# Output of a DFT surrogate for materials that may not exist (not first-principles results)

orthorhombic Mn7Ge (space group Pbam) was studied in ML-PBEsol, where its rigidity modulus equals 106 GPa. orthorhombic thallium iron trichloride (space group Pnma) (at 300 kelvin) was studied in ML-r²SCAN+U+rVV10, where its lattice thermal conductivity κ_l in the absence of isotopic disorder equals 0.9 W/m-K. Within ML-r²SCAN+rVV10, tetragonal Ba2Hf3Mg5Mn2Zn2 (space group P-42m) is found to have a plasma frequency ω_p of 2.3 eV. The (10-10) face of hexagonal Sr2Pd6P3 (space group P-62m) was studied in ML-r2SCAN, where its work function Φ equals 3.1 eV. The (110) face of monoclinic CaZnSi2O6 (space group C2/c) (from the bulk band edges) was studied in ML-HSE06, where its ionization potential (IP) equals 8.7 eV. amorphous Sb61Y39 oxide was studied in ML-r2SCAN (remark: a learned potential made the glass), where its energy of formation equals -2.5 eV per atom. Within ML-r2SCAN, largely disordered RhZr on amorphous SiO2 (remark: a learned potential made the glass) is found to have an unrelaxed work of separation of 2.9 J/m^2. Hf3Ru5 (space group Pmn21) was studied in ML-r2SCAN, where its rigidity modulus equals 84 GPa. Within ML-r2SCAN, the (101) face of orthorhombic BaCuGa2 (space group Pmmn) is found to have a work function Φ of 3.2 eV. A Br substitutional on Se in orthorhombic CaB2Se4 (space group Cccm) (growth conditions giving the lowest defect formation energy) was studied in ML-r²SCAN+rVV10 with HSE06 band edges (remark: further charges may be stable), where its defect formation energy E^f for a mid-gap Fermi level equals 1.8 eV. Within ML-r2SCAN, amorphous Hf57Al22Si21 oxide (remark: a learned potential made the glass) is found to have a static dielectric constant of 13. Within an ML model of a learned potential, amorphous Y45Sn35Sr20 oxynitride with 40% N is found to have a density of 4.8 g/cm^3. triclinic NaNd(SO4)2 (space group P-1) was studied in ML-r2SCAN, where its hole effective mass equals 7 m_0. V(110) on BeO(11−20) (wurtzite structure) was studied in ML-r²SCAN+rVV10 (remark: this method failed a lab check), where its work of separation equals 1.3 J/m^2. the InxGa1−xAs (x = 0.6875)–InxAl1−xP (x = 0.375) heterointerface, strained to ZnSe (001) was studied in ML-HSE06+SOC (remark: this method failed a lab check), where its E_v(first layer) - E_v(second layer) equals 1.0 eV. Within ML-r2SCAN, the (001) face of monoclinic AlB (space group P2/m) is found to have a work function Φ of 4.2 eV.